amorphous As50La50 oxide | ML-DFT (r2SCAN) (remark: a learned potential made the glass) | predicted Eg (with band tails): 3.85 eV
glassy Te₀.₃₈Ga₀.₂₅Se₀.₂₅Sb₀.₁₂ | ML-r²SCAN+D3 (remark: a learned potential made the glass) | predicted band gap excluding tail states: 1.34 eV
amorphous Mg43Si30Al27 oxide | ML-hybrid DFT (HSE06) (remark: a learned potential made the glass) | predicted Eg (with band tails): 5.21 eV
glassy Te₀.₇₁As₀.₂₉ | ML-hybrid DFT (HSE06) (remark: a learned potential made the glass) | predicted band gap excluding tail states: 1.24 eV
glassy La₀.₃₆Ti₀.₃₄Si₀.₃O₁.₈₂ | ML-DFT (r2SCAN) (remark: a learned potential made the glass) | predicted Eg (with band tails): 3.46 eV
glassy silicon lanthanum oxynitride (Si₀.₅₈La₀.₄₂O₁.₁₅₁N₀.₄₂₆) | ML-DFT (r2SCAN) (remark: a learned potential made the glass) | predicted Eg (with band tails): 3.36 eV
amorphous Al49Si40Y11 oxynitride with 21% N | ML-hybrid DFT (HSE06) (remark: a learned potential made the glass) | predicted Eg (with band tails): 4.54 eV
glassy Al₀.₄₇Si₀.₁₉Ta₀.₁₈La₀.₁₆O₁.₇₈ | ML-hybrid DFT (HSE06) (remark: a learned potential made the glass) | predicted Eg (with band tails): 5.32 eV
glassy Se₀.₇₇Ge₀.₁₇As₀.₀₆ | ML-hybrid DFT (HSE06) (remark: a learned potential made the glass) | predicted band gap excluding tail states: 2.36 eV
glassy S₀.₄₄As₀.₄Si₀.₁₆ | ML-r²SCAN+D3 (remark: a learned potential made the glass) | predicted band gap excluding tail states: 2.03 eV
glassy Si₀.₅₁La₀.₃₉Al₀.₁O₁.₇₅ | ML-DFT (r2SCAN) (remark: a learned potential made the glass) | predicted Eg (with band tails): 4.53 eV
glassy Si₀.₇₆Al₀.₁₄Ta₀.₁Ox | ML-hybrid DFT (HSE06) (remark: a learned potential made the glass) | predicted Eg (with band tails): 5.27 eV
glassy silicon tantalum oxynitride (Si₀.₇₃Ta₀.₂₇O₁.₃₂₄N₀.₅₄₁) | ML-DFT (r2SCAN) (remark: a learned potential made the glass) | predicted Eg (with band tails): 2.45 eV
amorphous Si57Ta43 oxynitride with 8% N | ML-DFT (r2SCAN) (remark: a learned potential made the glass) | predicted Eg (with band tails): 3.18 eV
glassy S₀.₅₃Ge₀.₂₁As₀.₁₈Si₀.₀₈ | ML-r²SCAN+D3 (remark: a learned potential made the glass) | predicted band gap excluding tail states: 2.00 eV
glassy silicon yttrium oxynitride (Si₀.₆₂Y₀.₃₈O₀.₉₆₂N₀.₅₆₅) | ML-hybrid DFT (HSE06) (remark: a learned potential made the glass) | predicted Eg (with band tails): 4.42 eV